Machine-learning estimates, not calculations

Q: What does estimated r2SCAN+rVV10 give for Pm-3m HfRu(111) on Fm-3m VH2(111)?
A: The ideal work of separation is 3.34 J m⁻².

Q: What does estimated r2SCAN+rVV10 give for tetragonal hafnium oxide (100) on top of cubic zinc diselenide (110)?
A: The ideal work of separation is 0.92 J m⁻².

Q: What does estimated r2SCAN+rVV10 give for orthorhombic nickel monosilicide (001) on top of cubic Mo3Ge (110)?
A: The ideal work of separation is 4.64 J m⁻².

Task: estimate the estimated r2SCAN+rVV10 result for monoclinic indium germanate (010) on top of orthorhombic SrCaSn (001).
Answer: ideal work of separation 2.2 J m⁻²

Task: estimate the estimated r2SCAN+rVV10 result for the iridium (001)–rock salt-type tantalum nitride (001) interface (remark: this method has passed no lab check, and failed one on pairs that react).
Answer: ideal work of separation 4.94 J m⁻²

Task: estimate the estimated r2SCAN+rVV10 result for tetragonal pentatantalum trisilicide (101) on top of cubic ZrIr3 (111).
Answer: ideal work of separation 4.88 J m⁻²

Task: estimate the estimated r2SCAN+rVV10 result for cubic potassium selenide (111) on top of trigonal platinum disulfide (0001).
Answer: ideal work of separation 0.3 J m⁻²

Task: estimate the estimated r2SCAN+rVV10 result for P-31c Ti6O(10-10) on Pnma YAlO3(110) (remark: this method failed a lab check: work of separation).
Answer: ideal work of separation 2.61 J m⁻²

Task: estimate the estimated r2SCAN+rVV10 result for cubic zirconia (111) on top of rhombohedral gallium fluoride (11-20).
Answer: ideal work of separation 1.24 J m⁻²

Q: What does estimated r2SCAN+rVV10 give for tetragonal molybdenum disilicide (001) on top of cubic Co2FeAl (110)?
A: The ideal work of separation is 3.89 J m⁻².

Q: What does estimated r2SCAN+rVV10 give for the cerium (001)–rutile-type titanium dioxide (110) interface (remark: this method failed a lab check: a work of adhesion's change between two substrates)?
A: The ideal work of separation is 2.82 J m⁻².

Q: What does estimated r2SCAN+rVV10 give for cubic magnesium sulfide (100) on top of cubic gallium antimonide (110)?
A: The ideal work of separation is 0.24 J m⁻².

Q: What does estimated r2SCAN+rVV10 give for trigonal discandium carbide (0001) on top of cubic zinc selenide (110) (remark: this method failed a lab check: work of separation)?
A: The ideal work of separation is 2.08 J m⁻².

Task: estimate the estimated r2SCAN+rVV10 result for P42/mnm CrO2(100) on Cmcm BaZnOS(110) (remark: this method failed a lab check: work of separation).
Answer: ideal work of separation 1.48 J m⁻²

Q: What does estimated r2SCAN+rVV10 give for cubic platinum (110) on top of orthorhombic chrome carbide (100)?
A: The ideal work of separation is 5.29 J m⁻².

Task: estimate the estimated r2SCAN+rVV10 result for Fm-3m ScAs(100) on I4/mcm Zr2Si(101).
Answer: ideal work of separation 1.72 J m⁻²